formula  space group  theory  imaginary part of the dielectric constant at a wavelength of 633 nm
Mg3Ag4Al2  C2/m  ML-DFT-r2SCAN  25.4